Estimates, from a fitted model

# ML-estimated formation enthalpy [eV/at.]; ML-estimated thermal conductivity [W/(cm K)]; ML-estimated modulus of compression [gigapascals]; ML-estimated shear modulus G [GPa]
Lu2Ni: -0.37 0.058 69 23.1
Ge3W (Pm-3m): 0.00 0.172 150 110
Ag12As4S13: -0.16 0.00332 29 7.6
Mo0.4Rh3.6: -0.10 0.57 270 146
Al3Cl2 (P-3m1, No. 164): -0.90 0.0433 31 18.6
V3S2: -0.90 0.062 140 81
NaLaMgAs2: -1.09 0.0257 47 32.0
Sb2Ni2O7: -1.51 0.090 190 96
RbN3SC3Se: 0.08 0.0183 11 5.8
CrBa5O8: -2.81 0.0119 68 28.7
BaAs3: -0.71 0.0109 35 21.1
NaReS4: -0.59 0.0220 21 10.5
Eu2S3: -2.18 0.0192 80 33.7
Sn2TeI2: -0.39 0.0062 24 11.5
Ta3Si: -0.35 0.125 210 102
calcium peroxide: -2.26 0.055 110 56
Ag2CrF5: -2.08 0.0097 48 14.0
AlAu: -0.41 0.51 120 42.5
Hf3S4: -1.72 0.113 100 55
Zn0.5Ge1.5O3: -1.85 0.0374 100 41.4
BaCaGe: -0.65 0.0107 32 18.7
Gd6O: -0.91 0.0203 51 28.9
phosphorus mononitride: -0.02 0.480 59 59
barium cuprate: -1.87 0.0277 90 37.7
In2Sn3Se6: -0.49 0.0060 35 17.1
Rb2NdBrO2: -2.57 0.0113 37 17.8
Lu2Pt: -1.00 0.091 100 29.1
TiCo2Mg: -0.24 0.324 150 86
SrPrSn4: -0.65 0.091 47 22.4
rubidium tellurate: -1.64 0.0153 33 14.5
Mg3Se4: -1.20 0.0141 46 22.9
Li2CeO3: -2.93 0.0434 100 52